Estimates for ideal, clean interfaces

| Formula | Functional | Remark | Work of separation [J/m²] |
|---|---|---|---|
| monoclinic SrAl₄O₇(001)/tetragonal AgInTe₂(110) interface | ML-r2SCAN+rVV10 | - | 0.95 |
| cubic BAs(110)/orthorhombic Ag₂SO₄(011) interface | ML-r2SCAN+rVV10 | - | 1.19 |
| P-3m1 TiTe2(0001) on R-3c TeO3(0001) | ML-r2SCAN+rVV10 | this method failed a lab check: work of separation | 0.95 |
| Pnnm CuSe2(010) on Fd-3m ZrMo2(110) | ML-r2SCAN+rVV10 | - | 3.89 |
| orthorhombic SrRuO₃(100)/tetragonal SnO₂(100) interface | ML-r2SCAN+rVV10 | this method failed a lab check: work of separation | 2.08 |
| cubic RuS₂(100)/orthorhombic SiS₂(010) interface | ML-r2SCAN+rVV10 | - | 0.76 |
| cubic Ac(111)/rhombohedral Bi₂Te₃(0001) interface | ML-r2SCAN+rVV10 | this method failed a lab check: work of separation | 1.27 |
| cubic YNi₂(110)/hexagonal Nb₃Se₄(10-10) interface | ML-r2SCAN+rVV10 | - | 2.22 |
| tetragonal Ga₂Te₅(101)/tetragonal MgGeP₂(110) interface | ML-r2SCAN+rVV10 | - | 1 |
| cubic Nb₃Pt(110)/cubic Y₂C₃(110) interface | ML-r2SCAN+rVV10 | - | 3.47 |
| orthorhombic GeSe(100)/monoclinic Te₂O₅(100) interface | ML-r2SCAN+rVV10 | - | 1.28 |
| C2/m NbSb2(001) on F-43m BN(100) | ML-r2SCAN+rVV10 | this method failed a lab check: work of separation | 2.84 |
| cubic Cu(111)/tetragonal MnIr(110) interface | ML-r2SCAN+rVV10 | - | 3.7 |
| Cmcm HfSi2(021) on Cmm2 V2MoO8(010) | ML-r2SCAN+rVV10 | this method failed a lab check: work of separation | 2.17 |
| P-3m1 ZrTe2(0001) on Fm-3m CdF2(110) | ML-r2SCAN+rVV10 | this method failed a lab check: work of separation | 0.33 |
| orthorhombic Ru₄Si₃(001)/tetragonal CaZnF₄(001) interface | ML-r2SCAN+rVV10 | this method failed a lab check: work of separation | 0.71 |
| rhombohedral BiI₃(0001)/cubic ZnS(100) interface | ML-r2SCAN+rVV10 | - | 0.3 |
| cubic ScNi₂(100)/HfO₂(100) (Pca2₁) interface | ML-r2SCAN+rVV10 | this method failed a lab check: work of separation | 2.47 |
| cubic Co₂MnGa(100)/cubic ScPt₃(100) interface | ML-r2SCAN+rVV10 | - | 5.44 |
| orthorhombic CaTi₂O₄(021)/trigonal Ta₂C(0001) interface | ML-r2SCAN+rVV10 | - | 3.67 |
| rhombohedral Ti₅Al₂C₃(0001)/cubic YIr₂(110) interface | ML-r2SCAN+rVV10 | - | 4.81 |
| hexagonal Ti₂AlC(0001)/cubic BeTe(111)A interface | ML-r2SCAN+rVV10 | this method failed a lab check: work of separation | 2.62 |
| P42/n Nb3Si(100) on P4/nmm ZrSiSe(001) | ML-r2SCAN+rVV10 | - | 1.8 |
| cubic HoHg(110)/tetragonal Nb₅Ge₃(110) interface | ML-r2SCAN+rVV10 | - | 2.92 |